Surrogate-model predictions (not simulated directly).

| compound | space group | method | electronic dielectric constant |
|---|---|---|---|
| mercury cadmium telluride HgCd3Te4 | P-43m, cubic | ML-r2SCAN and r2SCAN+rVV10 | 9 |